Formula & Symmetry & Case & Theory & Remark & Result \\
\hline
a-As$_{63}$Te$_{37}$ & - & - & ML-r2SCAN+D3 & a learned potential made the glass & formation energy E$_f$ 0.1 eV per atom \\
Hf & P6$_3$/mmc, No. 194 & isolated Al solute atom & ML-r²SCAN & - & ΔH$_{sol}$ (elemental solute reference) -0.6 eV \\
In$_{0.5625}$Al$_{0.0625}$Ga$_{0.375}$As–In$_{0.8125}$Al$_{0.125}$Ga$_{0.0625}$P heterointerface, coherently strained to (001)-oriented In$_{0.375}$Ga$_{0.625}$As & - & - & ML-HSE06 + SOC & this method failed a lab check & valence band step from the second layer to the first layer 0.5 eV \\
Gd$_4$Ge$_5$Si$_2$ & P2/m, No. 10 & - & ML-HSE & - & predicted VBM–CBM gap 0.0 eV \\
RuAlBa$_2$O$_6$ (210) & Fm-3m, No. 225 & - & ML-r²SCAN & - & specific surface energy 1.2 J/m² \\
Al$_6$Zn$_3$SiP$_4$Se$_8$ & I-42m, No. 121 & - & ML-r2SCAN+rVV10 & - & shear modulus μ 35 GPa \\
SiO$_2$(001) [P4$_3$2$_1$2] with a zinc-blende AlSb(110) overlayer & - & - & ML-r2SCAN+rVV10 & this method failed a lab check & W$_{sep}$ 1.5 J/m² \\
Y3TlC & Pm-3m & (310) surface & ML-r²SCAN & - & E$_{vac}$ − E$_F$ 2.9 eV \\
Si$_3$As$_2$Se$_3$ & P-1, No. 2 & - & ML-r2SCAN+rVV10 & - & isotopically pure average lattice thermal conductivity at room temperature (r2SCAN, BTE) 4 W m⁻¹ K⁻¹ \\
BaGe$_2$O$_5$ & Cmce, No. 64 & substitutional Co on the Ba site & ML-HSE & further charges may be stable & charge-state transition level (+/0) referenced to the VBM 0.9 eV \\
B$_3$P$_3$H$_{14}$ & P-31m, No. 162 & - & ML-r²SCAN & - & high-frequency dielectric constant 2.5 \\
VPd$_2$/CdSe(0001) stack & - & - & ML-r2SCAN with HSE06 band edges & this method failed a lab check & φ$_{Bn}$ -0.2 eV \\
SiOF$_2$ & P-1, No. 2 & - & ML-r2SCAN+rVV10 & - & electron effective mass m* 0.6 mₑ \\
amorphous Zr65Y35 oxide & - & - & ML-r²SCAN & a learned potential made the glass & static dielectric constant ε$_0$ 22 \\
monolayer Bi2Te3 on Ru(0001) & - & - & ML-r2SCAN+rVV10 with HSE06 band edges & this method failed a lab check & φ$_{Bn}$ -0.7 eV \\
Ir$_3$Fe$_5$Ca$_3$O$_{16}$ & Pm, No. 6 & - & ML-HSE & - & predicted VBM–CBM gap 0.6 eV \\
bilayer AuBr & - & - & ML-r2SCAN+rVV10 & this method failed a lab check & work of separation W$_{sep}$ 0.25 J/m² \\
SnTl$_2$I$_6$ & I4/m, No. 87 & - & ML-r2SCAN+rVV10 & - & enthalpy of formation -0.6 eV per atom \\
trigonal SrMg$_2$As$_2$(0001) with a rhombohedral NaNO$_3$(0001) overlayer, coincidence cell 4 & - & - & ML-r2SCAN+rVV10 & this method failed a lab check & W$_{sep}$ 0.5 J/m² \\
ScKO$_2$ & P4/nmm, No. 129 & - & ML-r2SCAN+rVV10 & - & electron effective mass m* 0.7 mₑ \\
GaInSr$_2$ & P4/mmm, No. 123 & - & ML-r²SCAN & - & predicted VBM–CBM gap 0.0 eV \\
SiPO$_5$H & C2/c, No. 15 & antisite Si on the H sublattice & ML-HSE & further charges may be stable & charge-state transition level (0/−) referenced to the VBM 5.9 eV \\
amorphous Al66As16Y10Mg8 oxynitride with 50% N & - & - & ML-r2SCAN+rVV10 & a learned potential made the glass & elastic modulus (E) 161 GPa \\
P63/mmc Mo2GaC(10-10) on Fd-3m YPt2(110) & - & - & ML-r2SCAN+rVV10 & this method failed a lab check & W$_{sep}$ 2.8 J/m² \\
Na3Ag3W2O6F6 & R-3 & Na vacancy & ML-DD-RSH-CAM & further charges may be stable & charge-state transition level (0/−) referenced to the VBM 1.7 eV \\
Ir(001)/YTaO$_4$(−111) interface & - & - & ML-r2SCAN+rVV10 with HSE06 band edges & - & φ$_{Bn}$ 2.4 eV \\
BaTiO$_3$–La$_{0.5}$Bi$_{0.5}$InO$_3$ heterointerface, coherently strained to (001)-oriented LaAl$_{0.25}$Sc$_{0.75}$O$_3$ & - & - & an ML model of a dielectric-dependent hybrid + SOC & this method failed a lab check & valence band step from the second layer to the first layer -0.5 eV \\
MnMgLi$_2$F$_6$ & R3, No. 146 & - & ML-HSE & - & predicted VBM–CBM gap 5.9 eV \\
YPt$_2$Si$_2$ (10-11) & P6$_3$/mmc, No. 194 & - & ML-r²SCAN & - & specific surface energy 1.5 J/m² \\
SiSn3S8 & Fdd2 & - & ML-r2SCAN and r2SCAN+rVV10 & - & total (electronic + ionic) dielectric constant 9 \\
Cmcm ZrSi(010) on Fdd2 Ag2O3(010) & - & - & ML-r2SCAN+rVV10 with HSE06 band edges & this method failed a lab check & φ$_{Bn}$ 0.2 eV \\
CaBa$_2$As$_2$ & P2$_1$/c, No. 14 & - & ML-r2SCAN+rVV10 and HSE06 & - & total (electronic + ionic) dielectric constant 15 \\